Properties predicted by machine learning for known or invented materials (not first-principles results):

praseodymium indate (PrInO$_{3}$) (space group Pnma, orthorhombic), vanadium replacing In
functional: ML-hybrid DFT (HSE06)
remark: further charges may be stable; 4f levels left out
E(1+/0) - E$_{VBM}$: 2.54 eV

Rb$_{4}$Ba$_{3}$Na$_{4}$Mg$_{3}$H$_{20}$ (space group P2$_{1}$, monoclinic), Al replacing Mg
functional: ML-DD-RSH-CAM
remark: further charges may be stable
E(1+/0) - E$_{VBM}$: 4.49 eV

Ag$_{2}$BeGeS$_{4}$ (space group I-4, tetragonal), Ge-on-S antisite
functional: ML-hybrid DFT (HSE06)
remark: further charges may be stable
E(1+/0) - E$_{VBM}$: 0.83 eV

S$_{4}$F$_{25}$ (space group C2/m, monoclinic), N replacing S
functional: ML-r2SCAN with HSE06 band edges
remark: further charges may be stable
E(1+/0) - E$_{VBM}$: 0.99 eV

Cd3SiTe5 (space group P4/nmm), interstitial Cd
functional: ML-r2SCAN with HSE06 band edges
remark: further charges may be stable
E(1+/0) - E$_{VBM}$: 1.11 eV

CdAlAsSe (space group R3m), Ti on Al's site
functional: ML-r2SCAN+rVV10 with HSE06 band edges
remark: further charges may be stable
E(1+/0) - E$_{VBM}$: 0.95 eV

Au2O3 (space group Fdd2), Er on Au's site
functional: ML-hybrid DFT (HSE06)
remark: further charges may be stable; 4f levels left out
E(1+/0) - E$_{VBM}$: 0.44 eV

Mg$_{5}$CdO$_{6}$ (space group C2/m, monoclinic), Co replacing Mg
functional: ML-r2SCAN with HSE06 band edges
remark: further charges may be stable
E(1+/0) - E$_{VBM}$: 1.76 eV

MgZrN$_{2}$ (space group I4$_{1}$/amd, tetragonal), interstitial H atom
functional: ML-hybrid DFT (HSE06)
remark: further charges may be stable
E(1+/0) - E$_{VBM}$: 1.61 eV

Cs$_{2}$Te$_{3}$ (space group Cmc2$_{1}$, orthorhombic), I replacing Te
functional: ML-r2SCAN+rVV10 with HSE06 band edges
remark: further charges may be stable
E(1+/0) - E$_{VBM}$: 0.67 eV

NaLaSe$_{2}$ (space group R-3m, rhombohedral), interstitial H atom
functional: ML-r2SCAN with HSE06 band edges
remark: further charges may be stable
E(1+/0) - E$_{VBM}$: 1.77 eV

Sr$_{3}$ZnO$_{4}$ (space group P-43m, cubic), Nd replacing Zn
functional: ML-hybrid DFT (HSE06)
remark: further charges may be stable; 4f levels left out
E(1+/0) - E$_{VBM}$: 3.40 eV

magnesium telluromolybdate (MgMoTeO$_{6}$) (space group P2$_{1}$2$_{1}$2, orthorhombic), interstitial H atom
functional: ML-hybrid DFT (HSE06)
remark: further charges may be stable
E(1+/0) - E$_{VBM}$: 2.96 eV

As$_{2}$Ti$_{2}$O$_{5}$S$_{2}$ (space group I4/mmm, tetragonal), O-on-S antisite
functional: ML-DD-RSH-CAM
remark: further charges may be stable
E(1+/0) - E$_{VBM}$: 0.38 eV

Mg2SnSiAs4 (space group I-4), Re on As's site
functional: ML-hybrid DFT (HSE06)
remark: further charges may be stable
E(1+/0) - E$_{VBM}$: 0.45 eV

La$_{3}$CuSnS$_{7}$ (space group P6$_{3}$, hexagonal), missing S atom
functional: ML-r2SCAN with HSE06 band edges
remark: further charges may be stable
E(1+/0) - E$_{VBM}$: 0.76 eV

BaSr$_{4}$Au$_{2}$O$_{8}$ (space group I4/mmm, tetragonal), La replacing Sr
functional: ML-hybrid DFT (HSE06)
remark: further charges may be stable
E(1+/0) - E$_{VBM}$: 2.41 eV

ScVO$_{2}$(SeO$_{3}$)$_{2}$ (space group P2$_{1}$/c, monoclinic), F replacing O
functional: ML-r2SCAN with HSE06 band edges
remark: further charges may be stable
E(1+/0) - E$_{VBM}$: 2.11 eV

Li$_{4}$Y$_{3}$ScS$_{8}$ (space group R-3m, rhombohedral), Zr replacing Y
functional: ML-hybrid DFT (HSE06)
remark: further charges may be stable
E(1+/0) - E$_{VBM}$: 2.40 eV

gallium antimonide (GaSb) (space group P6$_{3}$mc, hexagonal), Si replacing Ga
functional: ML-hybrid DFT (HSE06)
remark: further charges may be stable
E(1+/0) - E$_{VBM}$: 0.74 eV

LaBi$_{3}$O$_{6}$ (space group P2$_{1}$/m, monoclinic), Bi self-interstitial
functional: ML-r2SCAN+rVV10 with HSE06 band edges
remark: further charges may be stable
E(1+/0) - E$_{VBM}$: 2.42 eV

MgSiN2 (space group Pna21), Yb on Mg's site
functional: ML-r2SCAN with HSE06 band edges
remark: further charges may be stable
E(1+/0) - E$_{VBM}$: 2.85 eV

HfS3 (space group P21/m), F on S's site
functional: ML-hybrid DFT (HSE06)
remark: further charges may be stable
E(1+/0) - E$_{VBM}$: 1.89 eV

Ag$_{3}$TaS$_{4}$ (space group P-43m, cubic), F replacing S
functional: ML-r2SCAN+rVV10 with HSE06 band edges
remark: further charges may be stable
E(1+/0) - E$_{VBM}$: 1.57 eV